Formula; Symmetry; System; Method; Remark; Result
amorphous Zn35Sn29Hf18In18 oxide; -; -; ML-r2SCAN+rVV10; a learned potential made the glass; per-atom formation energy -2.11 eV per atom
Cr₃Mo/a-ZrO₂, with 2 O/nm² at the interface; -; -; ML-DFT (r2SCAN); "a learned potential made the glass; this method failed a lab check"; effective work function of the metal on the dielectric 4.08 eV
Cs6Sn2PbCl18; P212121; -; ML-r2SCAN+rVV10; -; hole effective mass mh* 8.6 mₑ
amorphous Al₁₉.₄La₁₈.₇Ge₁.₆O₆₀.₃; -; -; ML-r2SCAN+rVV10; a learned potential made the glass; Young's modulus of elasticity 94 GPa
orthorhombic Y₄Pt₃Si; Imma; -; ML-DFT (r2SCAN); -; predicted band gap 0.00 eV
Ni₃Si(100) [Pm3̄m] on top of Rb₂PbCl₆(110) [Fm3̄m]; -; -; ML-r2SCAN+rVV10; this method failed a lab check; work of separation (WoS) 1.77 J/m²
trigonal Li₂PbCl₆; P3̄1m; -; ML-PBE0; without LO-TO splitting; ω_max(Γ) 323 cm^-1
triclinic C₁₀H₁₀N₅O₆V; P1̄; -; ML-r2SCAN+rVV10; -; E_f -0.47 eV per atom
cubic ZnY₂O₄; Fd3̄m; interstitial Y; ML-r2SCAN with HSE06 band edges; further charges may be stable; trap level Et − Ev (0/+1) 4.42 eV
amorphous In₂₃.₉Zn₆.₉Ga₅.₃Si₄.₅O₅₉.₅; -; -; ML-r2SCAN+rVV10; a learned potential made the glass; Young's modulus of elasticity 102 GPa
InGaAs2; P-4m2; Ga and In on each other's sites, charge: 0; ML-r2SCAN+rVV10; -; site-exchange energy for two neighboring atoms -0.10 eV
junction between La₀.₅Bi₀.₅Al₀.₂₅Sc₀.₇₅O₃ and NaTaO₃ on a (001) KTaO₃ substrate; -; -; an ML model of a dielectric-dependent hybrid+SOC; this method failed a lab check; valence band offset of the first layer with respect to the second layer 0.83 eV
(1 2̄ 1)-oriented triclinic In₇Au₄Pb surface; P1̄; -; ML-RPBE; -; work function φ 3.90 eV
Mg3In4Te9; C2; -; ML-r2SCAN+rVV10; -; hole effective mass mh* 0.82 mₑ
TlVI3; P63/mmc; -; ML-r2SCAN+U+rVV10; -; electron effective mass 1.14 mₑ
C18H12N6O4Zn; C2; -; ML-r2SCAN+rVV10; without LO-TO splitting; ω_max(Γ) 3345 cm^-1
AlC3N5; P212121; -; ML-hybrid DFT (HSE06); -; predicted band gap 3.83 eV
rhombohedral Ca₃NiMnO₆; R3̄c; -; ML-r2SCAN+U and HSE06; -; electronic part of the relative permittivity (εel) 4.32
(1 0 0)-oriented tetragonal Tc₃Ag₁₆Pt₈ surface; I4̄c2; -; ML-DFT (r2SCAN); -; work function φ 4.56 eV
(2 1 0)-oriented tetragonal ordered Zn₀.₂Cd₀.₈Te surface; I4̄; -; ML-DFT (r2SCAN); -; ionisation energy 5.51 eV
Co; Fm-3m; dilute Ga solute; ML-DFT (r2SCAN); -; heat of solution ΔH_sol from the pure element -0.52 eV
(1 1 1)-oriented cubic PtGa₂ surface; Fm3̄m; -; ML-DFT (r2SCAN); -; surface energy 0.94 J/m²
(1 1 1)-oriented cubic CuPd₅Se₈ surface; F4̄3m; -; ML-DFT (r2SCAN); -; work function φ 5.08 eV
TiSi deposited on N-terminated diamond(110); -; -; ML-r2SCAN with HSE06 band edges; this method failed a lab check; n-type Schottky barrier height 2.69 eV
(1 1 1)-oriented tetragonal Ba₂Pd surface; P4/mmm; -; ML-DFT (r2SCAN); -; work function φ 2.31 eV
YZn4Ge2; C2/m; (11-1) surface; ML-r2SCAN+rVV10; -; work function φ 4.14 eV
(0 0 1)-oriented tetragonal Sb₅Te₂ surface; I4/mmm; -; ML-r2SCAN+rVV10; -; work function φ 4.46 eV
NiAl(110)/rutile-structured MgF₂(101) interface; -; -; ML-r2SCAN+rVV10; this method failed a lab check; interfacial cleavage energy 0.51 J/m²
triclinic LaY₃Bi₄Se₃O₆F₄; P1̄; -; ML-DFT (r2SCAN); -; predicted band gap 0.58 eV
FeSn3; I41/acd; -; ML-DFT (r2SCAN); without LO-TO splitting; ω_max(Γ) 216 cm^-1
rhombohedral Rb₂NaLa₂TaTe₇; R3c; -; ML-r2SCAN+rVV10; -; elastic shear modulus 9.8 GPa
tetragonal Ca₄Sb₂S; I4̄2d; -; ML-r2SCAN+rVV10; without LO-TO splitting; ω_max(Γ) 251 cm^-1